Machine-learning estimates, not calculations

| crystal | theory | remark | interfacial work of separation [J m⁻²] |
|---|---|---|---|
| P4/mmm NbIr(101) on I4/mcm W5Si3(101) | estimated r2SCAN+rVV10 | - | 4.65 |
| cubic Laves phase PrPt2(111)/trigonal GaPO4(0001) junction | estimated r2SCAN+rVV10 | this method failed a lab check: work of separation | 2.98 |